Ta4CN3 (Pm-3m) | ML-DFT-r2SCAN | reflectance at 550 nm 90.2 %
HfHgIn2 (P4/mmm) | ML-DFT-r2SCAN | reflectance at 550 nm 61.3 %